These calculated values have been blurred a little, so none is exact

approximate DFT-HSE06 run on CaF2 [Fm-3m], O on F's site next to a vacancy of Ca (remark: the host may rearrange around O_F–v_Ca(-1); O_F–v_Ca can rearrange into a lower defect; the host may rearrange around v_Ca(0)) finished: pair binding energy (neutral defects, positive if bound) = 0.45 eV
approximate DFT-HSE06 run on monoclinic ZrO2 [P21/c], titanium-vacancy pair (TiZr–VO) finished: pair binding energy (n-type limit, EF = Ec, positive if bound) = -0.19 eV
approximate DFT-HSE06 run on baddeleyite-type HfO2, hafnium–oxygen divacancy (VHf–VO) (remark: the host may rearrange around v_Hf–v_O(0); the host may rearrange around v_Hf(-2)) finished: pair binding energy ((V(Hf)–V(O))^0 formed from V(Hf)^-2 + V(O)^+2, positive if bound) = 2.69 eV
approximate DFT-HSE06 run on zinc-blende GaP [F-43m], vacancy of P next to interstitial H (remark: v_P–H_i can rearrange into a lower defect; v_P can rearrange into a lower defect) finished: pair binding energy ((V(P)–H(i))^-1 formed from V(P)^0 + H(i)^-1, positive if bound) = 1.57 eV